Q: What does ML-r2SCAN with HSE06 band edges give for TiS on AlN(10-10) (remark: this method failed a lab check)?
A: The electron barrier is 2.43 eV.

Q: What does ML-r2SCAN with HSE06 band edges give for the LaPd₅/CdTe(110) interface (remark: this method failed a lab check)?
A: The electron barrier is 0.03 eV.

Q: What does ML-r2SCAN with HSE06 band edges give for the ScSi/AlGaN₂(101̄0) interface (remark: this method failed a lab check)?
A: The electron barrier is 1.71 eV.

Task: estimate the ML-r2SCAN with HSE06 band edges result for the YRh/Ga₂AsSb(110) interface (remark: this method failed a lab check).
Answer: electron barrier -0.01 eV

Task: estimate the ML-r2SCAN with HSE06 band edges result for Pt3In on c-BN(110) (remark: this method failed a lab check).
Answer: electron barrier 2.76 eV

Task: estimate the ML-r2SCAN with HSE06 band edges result for the Lu₅Si₃/Si(001) interface, with interfacial W (remark: this method failed a lab check).
Answer: electron barrier 0.20 eV

Task: estimate the ML-r2SCAN with HSE06 band edges result for the ScB₁₂/Si(110) interface, with interfacial Ca (remark: this method failed a lab check).
Answer: electron barrier 0.33 eV

Task: estimate the ML-r2SCAN with HSE06 band edges result for the PdCu/AlN(0001̄) interface (remark: this method failed a lab check).
Answer: electron barrier 3.83 eV

Q: What does ML-r2SCAN with HSE06 band edges give for the V₃Rh/Si(001) interface (remark: this method failed a lab check)?
A: The electron barrier is 0.54 eV.

Q: What does ML-r2SCAN with HSE06 band edges give for the Hf₅Ga₃/AlN(0001̄) interface (remark: this method failed a lab check)?
A: The electron barrier is 2.36 eV.

Task: estimate the ML-r2SCAN with HSE06 band edges result for the NiAs₂/3C-SiC(110) interface (remark: this method failed a lab check).
Answer: electron barrier 0.60 eV

Q: What does ML-r2SCAN with HSE06 band edges give for the NbB₂/AlN(0001) interface (remark: this method failed a lab check)?
A: The electron barrier is 2.88 eV.

Task: estimate the ML-r2SCAN with HSE06 band edges result for the Gd₅Si₃/α-Ga₂O₃(0001) interface (remark: this method failed a lab check; 4f levels left out).
Answer: electron barrier -0.05 eV

Task: estimate the ML-r2SCAN with HSE06 band edges result for the NbRh/3C-SiC(001) interface (remark: this method failed a lab check).
Answer: electron barrier 0.64 eV

Task: estimate the ML-r2SCAN with HSE06 band edges result for ScRu on SiGe(110) (remark: this method failed a lab check).
Answer: electron barrier 0.55 eV

Task: estimate the ML-r2SCAN with HSE06 band edges result for Pd2As on ZnO(0001) (remark: this method failed a lab check).
Answer: electron barrier 0.02 eV

Q: What does ML-r2SCAN with HSE06 band edges give for Ta5Sb4 on Ge(001) (remark: this method failed a lab check)?
A: The electron barrier is 0.63 eV.

Task: estimate the ML-r2SCAN with HSE06 band edges result for TaNi2Ga on ZnSe(001) (remark: this method failed a lab check).
Answer: electron barrier 1.15 eV

Task: estimate the ML-r2SCAN with HSE06 band edges result for the TiNi/AlGaAs₂(001) interface (remark: this method failed a lab check).
Answer: electron barrier 0.76 eV

Task: estimate the ML-r2SCAN with HSE06 band edges result for the Ti₄P₃/Cd₂SeTe(001) interface (remark: this method failed a lab check).
Answer: electron barrier 0.00 eV

Q: What does ML-r2SCAN with HSE06 band edges give for the Nb₃Ir/AlGaN₂(0001̄) interface (remark: this method failed a lab check)?
A: The electron barrier is 1.80 eV.

Q: What does ML-r2SCAN with HSE06 band edges give for the RhBi/AlN(0001) interface (remark: this method failed a lab check)?
A: The electron barrier is 2.10 eV.

Task: estimate the ML-r2SCAN with HSE06 band edges result for the TiCr₂/SiGe(001) interface (remark: this method failed a lab check).
Answer: electron barrier 0.58 eV

Q: What does ML-r2SCAN with HSE06 band edges give for the NiSi₂/3C-SiC(001) interface (remark: this method failed a lab check)?
A: The electron barrier is 0.36 eV.